Properties predicted by machine learning for possibly hypothetical materials:

We ran ML-r²SCANh on triclinic Bi6ZnO4(AsO4)4 (space group P1) (remark: without LO-TO splitting) and found that its top zone-centre optical mode is 873 cm^-1.
We ran ML-HSE06 with spin–orbit coupling on Al0.6875In0.3125P/GaAs, pseudomorphic on In0.0625Ga0.9375Sb(001) (remark: this method failed a lab check) and found that its Ev(In0.3125Al0.6875P) - Ev(GaAs) is -0.64 eV.
When Li on Sr's site in SrZn2O3 (space group Immm) is calculated with ML-HSE (remark: further charges may be stable), the acceptor level (0/1−) above Ev is 0.00 eV.
We ran ML-RPBE on a (102) slab of triclinic Sr2CdUO6 (space group P1) and found that its hydrogen adsorption energy calculated with the RPBE functional is -0.74 eV.
We ran ML-r²SCAN on a (001) slab of triclinic Cs2NaTaTe4 (space group P-1) and found that its ionization potential (IP) is 4.51 eV.
When Tutton salt Tl2Zn(SO4)2·6H2O is calculated with ML-r²SCAN, the bulk modulus B0 is 27.5 GPa.
We ran ML-r²SCAN+rVV10 with HSE06 band edges on Pmmn Cu3Sn(100) on I-42m Ag2ZnSnS4(103) (remark: this method failed a lab check) and found that its n-type SBH is 0.37 eV.
When tetragonal V9O21(PO4) (space group I-4) is calculated with ML-r²SCAN, the E_form is -2.44 eV/atom.
We ran ML-r²SCAN on Lu3Ta on amorphous HfO2 (remark: a learned potential made the glass; this method failed a lab check) and found that its effective gate work function φm,eff is 3.31 eV.
We ran ML-r²SCAN+rVV10 on a (001) slab of tetragonal NaLiZnSnTe4 (space group I-4) and found that its surface energy γ is 0.39 J m⁻².
When the point defect Al_Hf in alpha-BaHf(PO4)2 is calculated with ML-r²SCAN with HSE06 band edges (remark: further charges may be stable), the acceptor level (0/1−) above Ev is 1.74 eV.
When cubic AgAu7 (space group Fm-3m) is calculated with ML-r²SCAN, the predicted band gap is 0.00 eV.
When In0.125Al0.5Ga0.375As/In0.6875Al0.3125As0.5625P0.4375, pseudomorphic on InP(001) is calculated with ML-HSE06 with spin–orbit coupling (remark: this method failed a lab check), the Ev(In0.125Al0.5Ga0.375As) - Ev(In0.6875Al0.3125As0.5625P0.4375) is 0.19 eV.
When the point defect V_Ag in triclinic Ag2MgSnSe4 (space group P1) (defect formation energy minimized over growth conditions) is calculated with ML-r²SCAN with HSE06 band edges (remark: further charges may be stable), the defect formation energy at mid-gap is 0.44 eV.
When Si0.1875Ge0.8125/Zn0.5625Cd0.1875Mg0.25S0.3125Se0.6875 on InP(001) is calculated with ML-HSE06 with spin–orbit coupling (remark: this method failed a lab check), the Ec(Zn0.5625Cd0.1875Mg0.25S0.3125Se0.6875) - Ec(Si0.1875Ge0.8125) is 0.24 eV.
We ran ML-r²SCAN on monoclinic CoNiS4 (space group P2_1/c) and found that its E_form is -0.42 eV/atom.
When ScCu2Ga on c-BN(001) is calculated with ML-r²SCAN, the interfacial energy is 3.06 J m⁻².
We ran ML-r²SCAN+rVV10 with HSE06 band edges on monolayer ZrS2 on Sb(0001) (remark: this method failed a lab check) and found that its n-type SBH is 0.25 eV.
When tetragonal TaPd6Sn (space group P4/mmm) is calculated with ML-r²SCAN, the shear modulus of elasticity is 74 GPa.
We ran ML-r²SCAN+rVV10 on TiRe(110) (Pm-3m) deposited on HfS3(001) (P2_1/m) (remark: this method failed a lab check) and found that its work of interfacial separation is 2.92 J m⁻².
We ran an ML model of the study of a defect (r²SCAN, against HSE06's band edges, with one trapped carrier's self-interaction removed) on the point defect Mo_Mg in orthorhombic ordered MgSe0.5S0.5 (space group Pmmn) (remark: further charges may be stable) and found that its energy of formation of the defect with the Fermi energy at the gap centre, in the growth limit that favours it is 1.30 eV.
We ran ML-r²SCAN on Gd4(Te4O10)(SO4)4 (space group P-1) and found that its electron band mass is 4.2 m0.
When monoclinic Zr3Ni5P4 (space group Pm) is calculated with ML-r²SCAN, the E_form is -1.04 eV/atom.
We ran ML-HSE on monoclinic NaYSiS4 (space group P2_1) and found that its predicted band gap is 3.74 eV.
When triclinic InBi3Te4 (space group P-1) is calculated with ML-HSEsol, the static relative permittivity is 60.1.
We ran ML-r²SCAN on orthorhombic Ti3Ta4Al (space group Pmma) and found that its E_form is -0.07 eV/atom.
We ran ML-r²SCAN on the neutral point defect V_O in hexagonal NaAgIn2O4 (space group P6_3/mmc) (O-rich) and found that its defect formation energy is 3.70 eV.
We ran ML-r²SCAN+rVV10 on a-Zr0.83Sr0.12Sc0.05O1.349N0.337 (remark: a learned potential made the glass) and found that its modulus of elasticity in tension is 127 GPa.
We ran ML-r²SCAN+rVV10 on monoclinic In2AlCrSe6 (space group C2/c) and found that its κL (avg., isotopically pure, 300 K, r2SCAN-BTE) is 2.37 W m-1 K-1.
We ran ML-HSE06 with spin–orbit coupling on In0.375Al0.625As0.875P0.125/Zn0.6875Mg0.3125Se on GaAs(001) (remark: this method failed a lab check) and found that its Ec(Zn0.6875Mg0.3125Se) - Ec(In0.375Al0.625As0.875P0.125) is -0.18 eV.
When a-Sb36Ge61Te3 is calculated with ML-r²SCAN+rVV10 (remark: a learned potential made the glass), the modulus of elasticity in tension is 52.6 GPa.
We ran ML-r²SCAN+rVV10 on ScAs3Se6 (space group C2/m) and found that its predicted band gap is 0.84 eV.